According to ML-r²SCAN+rVV10, melt-quenched amorphous Hf-Si-O-N (cation ratio Hf:Si = 87:13, N/(N+O) = 0.5) (remark: a learned potential made the glass) has a Young's modulus of 163 GPa. According to ML-r2SCAN, a-Fe–Ta–Si–P (77 at.% Fe, 7 at.% Ta, 10 at.% Si and 6 at.% P) (remark: a learned potential made the glass; the modulus is about 15% above a fully relaxed glass's) has a Young's modulus of 152 GPa. According to ML-r²SCAN+rVV10, melt-quenched amorphous Ga–Nb–As–Te (10 at.% Ga, 8 at.% Nb, 8 at.% As and 74 at.% Te) (remark: a learned potential made the glass) has a Young's modulus of 22.0 GPa. According to ML-r²SCAN+rVV10, amorphous Hf68Si32 oxide (remark: a learned potential made the glass) has a Young's modulus of 115 GPa. According to ML-r²SCAN+rVV10, amorphous In63Sn18Mg11W8 oxide (remark: a learned potential made the glass) has a Young's modulus of 107 GPa. According to ML-r²SCAN+rVV10, amorphous Ge21Se33Te46 (remark: a learned potential made the glass) has a Young's modulus of 16.9 GPa. According to ML-r²SCAN+rVV10, melt-quenched amorphous HfAlGeMgOx (Hf:Al:Ge:Mg = 53:19:19:9) (remark: a learned potential made the glass) has a Young's modulus of 133 GPa. According to ML-r²SCAN+rVV10, melt-quenched amorphous SiAlCaBOx (Si:Al:Ca:B = 42:26:23:9) (remark: a learned potential made the glass) has a Young's modulus of 73 GPa. According to ML-r²SCAN+rVV10, amorphous Hf80Zr20 oxide (remark: a learned potential made the glass) has a Young's modulus of 149 GPa. According to ML-r²SCAN+rVV10, melt-quenched amorphous SnGaZnOx (Sn:Ga:Zn = 59:25:16) (remark: a learned potential made the glass) has a Young's modulus of 125 GPa. According to ML-r²SCAN+rVV10, melt-quenched amorphous Si-Ge-O-N (cation ratio Si:Ge = 75:25, N/(N+O) = 0.25) (remark: a learned potential made the glass) has a Young's modulus of 95 GPa. At the ML-r²SCAN+rVV10 level, melt-quenched amorphous SnGeZnOx (Sn:Ge:Zn = 67:19:14) (remark: a learned potential made the glass) shows a Young's modulus of 113 GPa.